Estimates for ideal, clean interfaces

We ran surrogate r²SCAN+rVV10 on MoB (001) on top of hexagonal Co (10-11) and found that its work of separation is 5.36 J/m².

When the CuPd (110)–anti-CdI2-type Ta2C (01−11) interface is calculated with surrogate r²SCAN+rVV10 (remark: this method has passed no lab check, and failed one on pairs that react), the work of separation is 3.77 J/m².